A machine-learned model estimated all of the following values to approximate the stated functional; they are not calculations or measurements. Some random noise has been added.

The ML-estimated r²SCAN+rVV10 prediction for the interfacial work of separation of the interface between Sn(100) and Al-terminated V$_2$AlC(0001) containing 12.2 atoms/nm² of hydrogen (remark: this method has passed no lab check, and failed one on pairs that react) is 0.6 J/m^2.
With ML-estimated DFT-HSE06, the association energy for neutral pair from neutral constituents (positive means attraction) for a nearest-neighbor V_{Ga}–Co_{Ga} pair in gallium phosphide is about 0.37 eV.
[ML-estimated DFT-HSE06] The pair stabilization energy (energy saved by combining two neutral defects into a neutral complex) for a complex of arsenic at a site normally held by S and the Cr_Mo substitutional defect at nearest-neighbour separation in single-layer MoS$_2$ is 1.1 eV.
The short answer is that the ML-estimated DFT-HSE06 defect-pair binding energy (all species neutral, positive for attraction) for substitutional fluorine on the Se site immediately neighbouring an adsorbed fluorine atom in single-layer MoSe$_2$ is about 1.9 eV.
Modelling a complex of sodium at a substitutional site and an interstitial carbon atom in Si with ML-estimated DFT-HSE06, one finds that the complex binding energy (neutral defects, positive if bound) is 3.24 eV.
We consider tellurium on the Ge sublattice at the buried interface of Nb$_5$Si$_3$ (relaxed from COD 1528784)-covered Ge(001) (remark: an idealized interface), for which the ML-estimated DFT-r2SCAN interface segregation energy (referenced to the dopant inside the semiconductor, negative if the best interface site attracts it) is -2.0 eV.
What does ML-estimated DFT-HSE06 give for the pair binding energy for neutral pair from neutral constituents (energy released on pairing) of P on Y's site next to interstitial Mo in cubic Y2O3 (Ia-3)? 2.9 eV.
Based on ML-estimated DFT-r2SCAN, the work of separation (relaxed, with the impurity staying on whichever surface gives the lower energy) for a film of Sr(001) on Ti-terminated Ti$_5$Si$_3$(0001) with 5.6 atoms/nm² of oxygen at the interface (remark: not checked against measurements) is estimated at 1.4 J/m^2.
Estimated interface segregation energy for one aluminum atom in place of a host Si atom at the interface between IrO$_2$ and Si(001) (remark: an idealized interface) (ML-estimated DFT-r2SCAN): -1.2 eV.
Turning to ruthenium at an interstitial site at the VSi$_2$ (CrSi2 type)/SiGe(001) interface (remark: an idealized interface), the ML-estimated DFT-r2SCAN segregation energy (minimum dopant energy over interface sites minus its energy within the semiconductor) amounts to -2.52 eV.
The ML-estimated DFT-HSE06 result for the defect-pair binding energy of an adsorbed tungsten atom taken up by the V_Te defect in single-layer MoTe$_2$ (remark: all defects neutral) is 1.1 eV.
What does ML-estimated DFT-HSE06 give for the incremental interstitial binding energy of the aluminum interstitial trapped by the dopant-decorated vacancy As4V in diamond-cubic Ge (Fd$\bar{3}$m) (remark: all defects neutral)? 3.6 eV.
The entry for substitutional platinum adjacent to substitutional barium in diamond cubic Si records the ML-estimated DFT-HSE06 Eb (positive = bound) for neutral pair from neutral constituents as 1.1 eV.
Question: For RuAl(110) deposited over fluorine at 12.6 atoms per nm² on B-terminated ZrB$_2$(0001) (remark: not checked against measurements), what is the relaxed work of separation (impurity left on the energetically preferred surface) in ML-estimated DFT-r2SCAN? Answer: 0.0 J/m^2.
